Compound, Theory, Remark, Result
junction between β-AlGaO₃ and β-Al₀.₂₅In₀.₂₅Ga₁.₅O₃ (substrate: β-Al₀.₅In₀.₂₅Ga₁.₂₅O₃(001)), an ML model of a dielectric-dependent hybrid + spin-orbit coupling, this method failed a lab check, conduction-band edge of β-Al₀.₂₅In₀.₂₅Ga₁.₅O₃ above that of β-AlGaO₃ -0.86 eV
junction between BaHf₀.₂₅Ge₀.₇₅O₃ and KTa₀.₇₅Sb₀.₂₅O₃ (substrate: Ca₀.₅Pb₀.₅TiO₃(001)), an ML model of a dielectric-dependent hybrid + spin-orbit coupling, this method failed a lab check, conduction-band edge of KTa₀.₇₅Sb₀.₂₅O₃ above that of BaHf₀.₂₅Ge₀.₇₅O₃ -0.07 eV
junction between SrTiO₃ and SrZr₀.₅Sn₀.₅O₃ (substrate: NdGaO₃(001)), an ML model of a dielectric-dependent hybrid + spin-orbit coupling, this method failed a lab check, conduction-band edge of SrZr₀.₅Sn₀.₅O₃ above that of SrTiO₃ 2.53 eV
NaSbO3/NaTa0.25Sb0.75O3 on LaGaO3(001), an ML model of a dielectric-dependent hybrid + spin-orbit coupling, this method failed a lab check, conduction-band edge of NaTa₀.₂₅Sb₀.₇₅O₃ above that of NaSbO₃ 1.05 eV
junction between NaTa₀.₂₅Sb₀.₇₅O₃ and KNbO₃ (substrate: BaTi₀.₇₅Ge₀.₂₅O₃(001)), an ML model of a dielectric-dependent hybrid + spin-orbit coupling, this method failed a lab check, conduction-band edge of KNbO₃ above that of NaTa₀.₂₅Sb₀.₇₅O₃ -0.32 eV
junction between PbTiO₃ and BiGa₀.₂₅Sc₀.₇₅O₃ (substrate: PrScO₃(001)), an ML model of a dielectric-dependent hybrid + spin-orbit coupling, this method failed a lab check, conduction-band edge of BiGa₀.₂₅Sc₀.₇₅O₃ above that of PbTiO₃ 0.85 eV
junction between β-(Al₀.₂₅Ga₀.₇₅)₂O₃ and β-Al₁.₂₅In₀.₂₅Ga₀.₅O₃ (substrate: β-In₀.₂₅Ga₁.₇₅O₃(001)), an ML model of a dielectric-dependent hybrid + spin-orbit coupling, this method failed a lab check, conduction-band edge of β-Al₁.₂₅In₀.₂₅Ga₀.₅O₃ above that of β-Al₀.₅Ga₁.₅O₃ 0.30 eV
junction between β-Al₀.₇₅In₀.₂₅GaO₃ and β-(Al₀.₂₅Ga₀.₇₅)₂O₃ (substrate: β-AlIn₀.₂₅Ga₀.₇₅O₃(2̄01)), an ML model of a dielectric-dependent hybrid + spin-orbit coupling, this method failed a lab check, conduction-band edge of β-Al₀.₅Ga₁.₅O₃ above that of β-Al₀.₇₅In₀.₂₅GaO₃ -0.18 eV
junction between PbHfO₃ and Ba₀.₅Ca₀.₅TiO₃ (substrate: K₀.₅Ag₀.₅NbO₃(001)), an ML model of a dielectric-dependent hybrid + spin-orbit coupling, this method failed a lab check, conduction-band edge of Ba₀.₅Ca₀.₅TiO₃ above that of PbHfO₃ -0.31 eV
junction between BiGaO₃ and AgNbO₃ (substrate: GdScO₃(001)), an ML model of a dielectric-dependent hybrid + spin-orbit coupling, this method failed a lab check, conduction-band edge of AgNbO₃ above that of BiGaO₃ -0.89 eV
PbHf0.75Ti0.25O3/KTaO3 on PbTiO3(001), an ML model of a dielectric-dependent hybrid + spin-orbit coupling, this method failed a lab check, conduction-band edge of KTaO₃ above that of PbHf₀.₇₅Ti₀.₂₅O₃ -0.43 eV
junction between SrZr₀.₅Sn₀.₅O₃ and Ba₀.₅Sr₀.₅TiO₃ (substrate: SrHfO₃(001)), an ML model of a dielectric-dependent hybrid + spin-orbit coupling, this method failed a lab check, conduction-band edge of Ba₀.₅Sr₀.₅TiO₃ above that of SrZr₀.₅Sn₀.₅O₃ -2.54 eV
junction between β-(Al₀.₁₂₅Ga₀.₈₇₅)₂O₃ and β-Ga₂O₃ (substrate: β-Al₀.₅In₀.₅GaO₃(2̄01)), an ML model of a dielectric-dependent hybrid + spin-orbit coupling, this method failed a lab check, conduction-band edge of β-Ga₂O₃ above that of β-Al₀.₂₅Ga₁.₇₅O₃ -0.16 eV
junction between PbHfO₃ and BaSn₀.₅Ge₀.₅O₃ (substrate: La₀.₅Y₀.₅Al₀.₂₅Lu₀.₇₅O₃(001)), an ML model of a dielectric-dependent hybrid + spin-orbit coupling, this method failed a lab check, conduction-band edge of BaSn₀.₅Ge₀.₅O₃ above that of PbHfO₃ -2.24 eV
junction between KTa₀.₂₅Nb₀.₇₅O₃ and Y₀.₅Bi₀.₅Sc₀.₇₅Lu₀.₂₅O₃ (substrate: LaScO₃(001)), an ML model of a dielectric-dependent hybrid + spin-orbit coupling, this method failed a lab check, conduction-band edge of Y₀.₅Bi₀.₅Sc₀.₇₅Lu₀.₂₅O₃ above that of KTa₀.₂₅Nb₀.₇₅O₃ 1.91 eV
junction between Ba₀.₅Ca₀.₅SnO₃ and BaTiO₃ (substrate: Y₀.₅Bi₀.₅Ga₀.₇₅Lu₀.₂₅O₃(001)), an ML model of a dielectric-dependent hybrid + spin-orbit coupling, this method failed a lab check, conduction-band edge of BaTiO₃ above that of Ba₀.₅Ca₀.₅SnO₃ -0.18 eV
junction between AgNbO₃ and LaSc₀.₇₅Y₀.₂₅O₃ (substrate: KNbO₃(001)), an ML model of a dielectric-dependent hybrid + spin-orbit coupling, this method failed a lab check, conduction-band edge of LaSc₀.₇₅Y₀.₂₅O₃ above that of AgNbO₃ 3.32 eV
junction between SrSnO₃ and LaScO₃ (substrate: NdScO₃(001)), an ML model of a dielectric-dependent hybrid + spin-orbit coupling, this method failed a lab check, conduction-band edge of LaScO₃ above that of SrSnO₃ 2.49 eV
junction between BaHf₀.₅Ge₀.₅O₃ and KNbO₃ (substrate: SrTiO₃(001)), an ML model of a dielectric-dependent hybrid + spin-orbit coupling, this method failed a lab check, conduction-band edge of KNbO₃ above that of BaHf₀.₅Ge₀.₅O₃ -3.44 eV
junction between Ba₀.₅Pb₀.₅ZrO₃ and LaAl₀.₅Y₀.₅O₃ (substrate: Ba₀.₅Sr₀.₅Hf₀.₇₅Sn₀.₂₅O₃(001)), an ML model of a dielectric-dependent hybrid + spin-orbit coupling, this method failed a lab check, conduction-band edge of LaAl₀.₅Y₀.₅O₃ above that of Ba₀.₅Pb₀.₅ZrO₃ 1.90 eV
junction between PbTiO₃ and BaZr₀.₅Sn₀.₅O₃ (substrate: BaHf₀.₅Sn₀.₅O₃(001)), an ML model of a dielectric-dependent hybrid + spin-orbit coupling, this method failed a lab check, conduction-band edge of BaZr₀.₅Sn₀.₅O₃ above that of PbTiO₃ 2.85 eV
junction between La₀.₅Bi₀.₅AlO₃ and LaAl₀.₇₅Lu₀.₂₅O₃ (substrate: SrTiO₃(001)), an ML model of a dielectric-dependent hybrid + spin-orbit coupling, this method failed a lab check, conduction-band edge of LaAl₀.₇₅Lu₀.₂₅O₃ above that of La₀.₅Bi₀.₅AlO₃ 1.79 eV
β-Al1.5Ga0.5O3/β-AlGaO3 on β-Al0.75Ga1.25O3(−201), an ML model of a dielectric-dependent hybrid + spin-orbit coupling, this method failed a lab check, conduction-band edge of β-AlGaO₃ above that of β-Al₁.₅Ga₀.₅O₃ -0.39 eV
junction between Ca₀.₅Pb₀.₅HfO₃ and SrZr₀.₇₅Hf₀.₂₅O₃ (substrate: GdScO₃(001)), an ML model of a dielectric-dependent hybrid + spin-orbit coupling, this method failed a lab check, conduction-band edge of SrZr₀.₇₅Hf₀.₂₅O₃ above that of Ca₀.₅Pb₀.₅HfO₃ 0.07 eV